Estimates from a network trained on simulations for possibly hypothetical materials (not first-principles results):

* monoclinic V3Hg2Zn2KO12 (C2/c): ML-r2SCAN shifted to the HSE06 gap Abbe number 22.1
* monoclinic BeMn5Zr4Ba2O16 (P21/c): ML-r2SCAN+U average energy of the polar longitudinal-optic modes 59.1 meV
* InGaAs (In content 37.5%)/AlAsSb (Sb content 18.75%) heterojunction, strained to Zn0.375Cd0.625Se (001): ML-HSE06 with spin–orbit coupling estimated band gap E_g of AlAs0.8125Sb0.1875 1.48 eV
* cubic calcium sulfide (Ca4S3) (I-43d): ML-HSE06 hybrid DFT estimated minimum vertical band gap in the presence of SOC 1.03 eV
* TaNiH glass (atomic ratio Ta:Ni:H = 57:33:10, density 1.889 g/cm³): ML-r2SCAN+rVV10 (remark: a learned potential made the glass) average bond length d_avg 2.485 angstrom
* tetragonal Sr-Cu-Ir-Rh compound Sr6Cu15Ir5Rh10 (I4/mcm): ML-r2SCAN meta-GGA interband imaginary permittivity ε″ at 1.5 eV 31.4
* monoclinic lithium gold neptunium oxide (Li2AuNpO6) (C2/m): ML-r2SCAN+U n-type DOS effective mass 6.8 m₀
* monoclinic sodium lanthanum neptunium sulfide (Na3LaNp2S6) (C2/m): ML-r2SCAN+rVV10 separation of the two highest valence bands in the VBM spin channel 0.015 eV
* iridium (001) on a tantalum disilicide (0001) substrate: ML-r2SCAN+rVV10 (remark: this method failed a lab check) equilibrium wetting angle θ_eq 42 °
* orthorhombic Sr-Pt-Co-Be compound Sr2PtCoBe4 (Amm2): ML-r2SCAN meta-GGA density ρ 5.24 g/cm³
* orthorhombic potassium lithium indium antimonide (K2LiInSb2) (Ibam): ML-r2SCAN with spin–orbit coupling r2SCAN band gap with spin-orbit coupling 0.60 eV
* rhombohedral Ba-Ir-Zn compound BaIr2Zn (R-3m): ML-r2SCAN meta-GGA ρλ 17.9 ×10⁻¹⁶ Ω m²